Approximate values from a learned model for materials that may not exist (not first-principles results):

We ran ML-r2SCAN and r2SCAN+rVV10 on MoCr2O6 in No. 156 and found that its static dielectric constant is 14. We ran ML-r²SCAN on the (112) facet of PtF4 (platinum tetrafluoride) in No. 141 (from the bulk band edges) and found that its ionization energy is 9.3 eV. We ran ML-r2SCAN+rVV10 on GdKS2 in No. 166 (at 300 K) and found that its isotopically pure lattice thermal conductivity is 5 W/(m K). We ran ML-r²SCAN on Ti3Sc2Ge4 in No. 62 and found that its estimated band gap is 0.0 eV. We ran ML-GW (G0W0 from r2SCAN) on V2ZnK2O7 in No. 113 and found that its estimated band gap is 6.1 eV. We ran ML-r²SCAN on Pt16NiTi16Ge16 in No. 217 and found that its formation energy is -0.9 eV/atom. When a W-for-Ta substitution in TaGaSr2Se6 in No. 14 is calculated with ML-HSE06 (remark: further charges may be stable), the transition level above valence band (+1/0) is 0.7 eV. When amorphous Nb60Ge8Se32 is calculated with ML-r²SCAN (remark: a learned potential made the glass), the static dielectric constant is 18. When Cs4O(CO3) in Cm is calculated with ML-r²SCAN, the formation energy is -1.7 eV/atom. We ran ML-r2SCAN, quasi-harmonic to first order on GaPt2Li in No. 123 and found that its mean linear thermal expansion at 300 K by r2SCAN is 14 10⁻⁶/K. When amorphous Zr0.5Mg0.5O0.91N0.39 on monolayer WS2 is calculated with ML-r2SCAN with hybrid band edges (remark: a learned potential made the glass; this method failed a lab check), the electron barrier is 2.1 eV. We ran ML-r²SCAN on Mg2HfB3CV in P3m1 and found that its estimated band gap is 0.0 eV.